Estimates for ideal, clean interfaces

We ran ML-estimated r²SCAN+rVV10 on cubic TbAs(100) deposited on tetragonal ZnSnP2(100) (remark: this method failed a lab check: work of separation) and found that its work of separation is 0.66 J/m². We ran ML-estimated r²SCAN+rVV10 on tetragonal MnPt(101) deposited on cubic Au(111) and found that its work of separation is 2.68 J/m². We ran ML-estimated r²SCAN+rVV10 on hexagonal NbSe2(0001) deposited on trigonal PdTe2(0001) and found that its work of separation is 0.43 J/m². We ran ML-estimated r²SCAN+rVV10 on tetragonal W5Si3(100) deposited on trigonal BeF2(10-10) (remark: this method failed a lab check: work of separation) and found that its work of separation is 0.96 J/m². When tetragonal TiAlN2(001) [rock salt (100)] deposited on tetragonal BiOBr(001) is calculated with ML-estimated r²SCAN+rVV10 (remark: this method failed a lab check: work of separation), the work of separation is 0.83 J/m². When tetragonal In(110) deposited on rhombohedral MgPSe3(0001) is calculated with ML-estimated r²SCAN+rVV10 (remark: this method failed a lab check: work of separation), the work of separation is 0.32 J/m². We ran ML-estimated r²SCAN+rVV10 on cubic CdF2(111) deposited on rhombohedral NaInSe2(01-12) and found that its work of separation is 0.45 J/m². We ran ML-estimated r²SCAN+rVV10 on hexagonal LiPd(10-10) deposited on rhombohedral MoB2(10-14) and found that its work of separation is 3.12 J/m². We ran ML-estimated r²SCAN+rVV10 on orthorhombic NiGe(001) deposited on cubic Li2Te(110) (remark: this method failed a lab check: work of separation) and found that its work of separation is 0.64 J/m². When cubic Ca(111) deposited on cubic Sr3SnO(110) is calculated with ML-estimated r²SCAN+rVV10, the work of separation is 0.66 J/m². We ran ML-estimated r²SCAN+rVV10 on Pnnm FeSe2(001) on Pnna BiNbO4(100) and found that its work of separation is 1.26 J/m². We ran ML-estimated r²SCAN+rVV10 on orthorhombic BaZnF4(010) deposited on tetragonal MnF2(100) and found that its work of separation is 0.53 J/m².